Output of a DFT surrogate for real and hypothetical materials

monoclinic lead manganite in C2/c, no. 15 | ML-r2SCAN+U | hole effective mass: 1.9 mₑ
monoclinic Co2Ca5N6 in C2/c, no. 15 | ML-r2SCAN | hole effective mass: 4 mₑ
orthorhombic AlBi3O6 in Cmc21, no. 36 | ML-r2SCAN | hole effective mass: 2.5 mₑ
triclinic Sn2SrF6 in P-1, no. 2 | ML-r2SCAN+rVV10 | hole effective mass: 2.4 mₑ
orthorhombic NH4PtPO4·H2O in Pnma, no. 62 | ML-r2SCAN+U+rVV10 | hole effective mass: 2.3 mₑ
tetragonal NpP4S12 in I41/a, no. 88 | ML-r2SCAN+rVV10 | hole effective mass: 6 mₑ
orthorhombic zinc molybdate in Cmcm, no. 63 | ML-r2SCAN | hole effective mass: 1.8 mₑ
monoclinic CrBa2Tl2O6 in C2/m, no. 12 | ML-r2SCAN | hole effective mass: 1.3 mₑ